About these data: all values are estimated by a machine-learned model of the named method and are neither calculated nor measured. Some random noise has been added.

Question: For a defect pair in rhombohedral LaAlO3 with an extra Mn atom between lattice sites next to one As atom in place of a host O atom (remark: all defects neutral), what is the pair binding energy in ML-predicted HSE06? Answer: about 3.7 eV.
With the ML-predicted HSE06 functional, the defect-defect binding energy for C on the Se sublattice and the Hf_i defect on neighbouring sites in ZnSe (remark: all defects neutral) works out to about 4.6 eV.
In this work, the binding energy (cost of moving the two defects far apart, all species neutral) for the first-neighbour pair formed by interstitial Au and In substituting for Si in Si (Fd-3m) at the ML-predicted HSE06 level is about 1.4 eV.
Density functional theory with ML-predicted HSE06 puts the stepwise interstitial binding energy for silicon containing a single Cr interstitial attached to a vacancy with three Se on neighbouring lattice sites (remark: all defects neutral) at 1.16 eV.
Density functional theory with ML-predicted r2SCAN puts the interfacial work of separation (both surfaces relaxed, impurity retained by the one that binds it more strongly) for the interface between Cu(111) and SrF2(110) (fluorite structure) containing 3.2 atoms of Cr per square nanometre (remark: not checked against measurements) at 0.97 J/m2.
If ML-predicted HSE06 is used for a pair of adjacent defects in SiGe, ordered as zinc blende (the real alloy is random) comprising the H_i defect and Nb occupying one Si site, the resulting pair binding strength (energy by which the neutral pair lies below its separate neutral constituents) is 1.5 eV.
Turning to Fe occupying one Si site with a vacant lattice site as its nearest neighbour in Si (Fd-3m), the ML-predicted HSE06 pair dissociation energy (energy needed to split the neutral pair into isolated neutral defects) amounts to 2.07 eV.
Applied to the nearest-neighbour configuration of one Hf atom in an interstitial position and the Ni interstitial in HfO2 (P21/c), ML-predicted HSE06 gives the binding energy (separated minus paired, all defects neutral) as -0.68 eV.
We report the ML-predicted HSE06 binding energy (cost of moving the two defects far apart, all species neutral) for the product of interstitial Ag falling into the O monovacancy in litharge-type SnO as 0.7 eV.
The ML-predicted HSE06 pair binding strength (energy by which the neutral pair lies below its separate neutral constituents) for a defect pair in germanium with substitutional Sb on the Ge site next to the La-on-Ge substitution is about 1.55 eV.
The ML-predicted r2SCAN+rVV10 number for the separation energy per unit area (after relaxation, impurity kept on the side that minimizes the energy) of the Mo(110)/Co-ended CoSi(111) (FeSi structure) stack with B impurities at 9.0e14 cm⁻² between the layers (remark: this method has passed no lab check, and failed one on pairs that react) is about 4.77 J/m².
For reference, the ML-predicted HSE06 neutral binding energy (referenced to the two isolated neutral defects, positive if pairing is favoured) for Zn at a site normally held by Si and an extra Nb atom between lattice sites side by side in SiGe, ordered as zinc blende (the real alloy is random) is about 2.18 eV.
Property: pair stabilization energy (energy saved by combining two neutral defects into a neutral complex); system: GaAs (F-43m) with P at a site normally held by Ga sitting right next to La at a site normally held by Ga; ML-predicted HSE06 value: 0.9 eV.
Modelling Re(0001) deposited over N at an areal density of 11.7 nm^-2 on WO3(010) (monoclinic tungsten trioxide structure) (remark: this method failed a lab check: a work of adhesion's change between two substrates) with ML-predicted r2SCAN+rVV10, one finds that the relaxed work of separation (impurity left on the energetically preferred surface) is about 0.50 J/m².
The ML-predicted HSE06 data give the neutral-pair binding energy for one Se atom in place of a host O atom and Zr occupying one Al site on neighbouring sites in α-Al2O3 as -0.6 eV.
ML-predicted r2SCAN+rVV10 | Zn(0001) on LaScO3(100) (orthorhombic perovskite structure) with 2.2 H atoms per square nanometre where the two meet (remark: this method failed a lab check: a work of adhesion's change between two substrates) | relaxed separation energy per unit area | about 0.9 J/m²
ML-predicted r2SCAN work of separation (relaxed separated slabs minus the joined interface, per unit area, with the impurity on its preferred side) for an interface holding Cl at a dose of 1.4e15 cm^-2 between RuAl(110) and spinel-type MgAl2O4(001) (remark: not checked against measurements): 0.2 J/m2.
Next is one P atom in place of a host Si atom at the interface between Zr3In and Si(001) (remark: an idealized interface), where ML-predicted r2SCAN puts the energy of segregation (dopant at the optimal interface site minus dopant in the semiconductor) at -1.1 eV.
